Learned estimates of DFT results for known or invented materials (not first-principles results)

We ran ML-r²SCAN on Mg2 O4 Si1 (Pmma) and found that its total (electronic + ionic) dielectric constant is 7.

When O12 S3 Tb2 (Pbcn) is calculated with ML-HSE06, the total (electronic + ionic) dielectric constant is 6.1.

We ran ML-r²SCAN+rVV10 and HSE06 on TmBrO (C2/m) and found that its total (electronic + ionic) dielectric constant is 9.

When Ho1 Ir1 Na4 O7 Tl1 (R3̄m) is calculated with ML-r²SCANh, the total (electronic + ionic) dielectric constant is 14.

We ran ML-r²SCAN on In2 Na1 O8 Rb1 Si2 (P1̄) and found that its total (electronic + ionic) dielectric constant is 7.

We ran ML-r²SCAN+U and HSE06 on NiCoP4O12 (C2/c) and found that its total (electronic + ionic) dielectric constant is 5.6.

We ran ML-r²SCANh on MgBeZn2SeS3 (Pmmn) and found that its total (electronic + ionic) dielectric constant is 8.

We ran ML-GGA-PBEsol on In1 O6 Y3 (R3̄) and found that its total (electronic + ionic) dielectric constant is 12.

We ran ML-r²SCAN+U+rVV10 and HSE06 on CdCl2 (R-3m) and found that its total (electronic + ionic) dielectric constant is 6.4.

We ran ML-r²SCAN and HSE06 on Cr2 Ga9 K1 O22 Si1 (Cc) and found that its total (electronic + ionic) dielectric constant is 12.

When As2 O7 V1 (P2₁) is calculated with ML-r²SCAN+U and HSE06, the total (electronic + ionic) dielectric constant is 12.

We ran ML-r²SCAN on Ga1 S1 (P4₁2₁2) and found that its total (electronic + ionic) dielectric constant is 9.

We ran ML-HSE06 on K4Ti4Cu2O13 (P21/c) and found that its total (electronic + ionic) dielectric constant is 13.

We ran ML-r²SCAN on Bi2 Ca2 O5 (P2₁/c) and found that its total (electronic + ionic) dielectric constant is 26.

When Ag8 Ga7 Mg16 S32 Tl1 (P4̄2m) is calculated with ML-r²SCAN, the total (electronic + ionic) dielectric constant is 8.

We ran ML-r²SCAN and r²SCAN+rVV10 on Ag1 Al1 Ge1 Te4 (I4̄) and found that its total (electronic + ionic) dielectric constant is 12.